crystal  space group  method  modulus of rigidity (G) [GPa]
BaCaZnTe3  Pnma  ML-r2SCAN+rVV10  19
CuNi2Ge4O12  P-1  ML-r2SCAN+U  46
ZnGa2As2  Pm  ML-r2SCAN+rVV10  39
ThCo2  Fd-3m  ML-DFT (r2SCAN)  37
IrPt5Sb2  Cmmm  ML-DFT (r2SCAN)  35
NiZnAl  P4/nmm  ML-DFT (r2SCAN)  51
GdGaO3  Cmc21  ML-r2SCAN+U  60
PdAgZn4  C2/m  ML-DFT (r2SCAN)  31